La₃Sn₇/Cd₂SeTe(001) metal-semiconductor junction by ML-r²SCAN => specific interface energy γi -0.65 J m-2
monoclinic LaNa₅S₄ in C2/m by ML-r²SCAN => electron effective mass m* 0.79 m0
monoclinic ordered SiTe₁.₂₅Se₀.₇₅ in P2₁/c, lead on the tellurium site by an ML model of the study of a defect (r2SCAN+rVV10, against HSE06's band edges) (remark: further charges may be stable) => defect formation energy at mid-gap under the most favorable growth conditions 1.95 eV
Ge/In₀.₁₈₇₅Ga₀.₈₁₂₅As₀.₇₅Sb₀.₂₅ interface on a (110) ZnSe₀.₇₅Te₀.₂₅ substrate by ML-HSE06 + SOC (remark: this method failed a lab check) => CBO (In₀.₁₈₇₅Ga₀.₈₁₂₅As₀.₇₅Sb₀.₂₅ relative to Ge) 0.10 eV
amorphous Hf60Ge40 oxide by ML-r2SCAN+rVV10 (remark: a learned potential made the glass) => formation energy relative to the pure elements -2.91 eV per atom
orthorhombic LuZr₂ in Cmmm, (1 3 1) surface plane by an ML model of the study of adsorption in HSE06+D4 (starting from r2SCAN's structures) => E_ads(O) from HSE06+D4 -3.80 eV
amorphous SiO₂/HfO₂ with a dipole layer of Zr oxide (3.6×10¹⁴ cations/cm²) by ML-r²SCAN (remark: a learned potential made the glass; this method failed a lab check; the HfO2 is largely crystalline) => threshold voltage shift -0.091 V
K on BeTe(110) by ML-r²SCAN => specific interface energy γi -1.65 J m-2
MgGa₂/β-Ga₂O₃(001) metal-semiconductor junction by ML-r2SCAN with HSE06 band edges (remark: this method failed a lab check) => φBn 0.09 eV
Al₀.₆₂₅Ga₀.₃₇₅N/Mg₀.₁₈₇₅Zn₀.₈₁₂₅O interface on a (0001) ZnO substrate by ML-HSE06 + SOC (remark: this method failed a lab check) => VBO (Al₀.₆₂₅Ga₀.₃₇₅N relative to Mg₀.₁₈₇₅Zn₀.₈₁₂₅O) -0.15 eV
ZnBiAsSe in R3m, Zn on Bi's site, in the growth that favours it most by ML-r2SCAN+rVV10 with HSE06 band edges (remark: further charges may be stable) => E_form (EF at midgap) 0.60 eV
BaSn₀.₅Ge₀.₅O₃/KTa₀.₅Nb₀.₅O₃ interface on a (001) BaTiO₃ substrate by an ML model of a dielectric-dependent hybrid + SOC (remark: this method failed a lab check) => VBO (BaSn₀.₅Ge₀.₅O₃ relative to KTa₀.₅Nb₀.₅O₃) 0.01 eV
monoclinic In₂P₂S₆ in Pc, neutral phosphorus vacancy, P-rich conditions by ML-r²SCAN => ΔEf 1.71 eV
La2Ti3Mn3V2F19 in P-3m1 by ML-r2SCAN+U => electron effective mass m* 8.7 m0
amorphous Sb19Ge17Si12S52 by an ML model of a learned potential => density 3.22 g/cm3
InAs/MgSe interface on a (001) GaAs substrate by ML-HSE06 + SOC (remark: this method failed a lab check) => VBO (InAs relative to MgSe) 2.01 eV
SrF4 in P2 by ML-r²SCAN => static dielectric constant ε0 14.3
orthorhombic La₈Cu₂Ge₇Pt₃ in Pmm2 by ML-r²SCAN => unscreened plasma frequency 2.09 eV
W3Pt on amorphous ZrO2 with 7 O/nm² between them by ML-r²SCAN (remark: a learned potential made the glass) => ideal work of separation with unrelaxed surfaces 2.62 J m-2
orthorhombic Y₃Ca₃Ag₄ in Amm2 by ML-r²SCAN => formation enthalpy -0.22 eV per atom
a-Sn₀.₅₄In₀.₄₂Ge₀.₀₄O₁.₇₉ by ML-r²SCAN (remark: a learned potential made the glass) => static dielectric constant 15.2
Cd(101̄0)–PtSe₂ monolayer interface by ML-r2SCAN+rVV10 => work of separation without relaxation 0.50 J m-2
tetragonal ordered ZnSe₀.₅S₀.₅ in P4̄m2 by ML-r²SCAN => electron effective mass m* 0.171 m0
trigonal KNd(SO₄)₂ in P31m by ML-PBE0 (remark: 4f levels left out) => estimated band gap Eg 8.12 eV
LaMo in Pm-3m, (110) surface by an ML model of the study of adsorption in HSE06+D4 (starting from r2SCAN's structures) => E_ads(O) from HSE06+D4 -2.44 eV
Yb₃Ge₅/BP(110) metal-semiconductor junction by ML-r²SCAN => specific interface energy γi 1.27 J m-2
rhombohedral NaY₂Te₄ in R3̄m by ML-HSE => estimated band gap Eg 0.00 eV
SrIrIn5 in P4/mmm by ML-r²SCAN => estimated band gap Eg 0.00 eV
amorphous Si44N17B24H15 at 2.388 g/cm³ by ML-r2SCAN+rVV10 (remark: a learned potential made the glass) => formation energy relative to the pure elements -0.12 eV per atom
crystalline HfTiN₂ on a-Al₂O₃, with 4.5 O/nm² at the interface by ML-r²SCAN (remark: a learned potential made the glass; this method failed a lab check) => EWF 4.87 eV
triclinic LiNp₂PdO₆ in P1 by ML-r²SCAN => rigidity modulus 41.3 GPa
Fm-3m PbF2(110) on Fm-3m CaF2(111) by ML-r2SCAN+rVV10 (remark: this method failed a lab check) => ideal work of separation (W_sep) 0.59 J m-2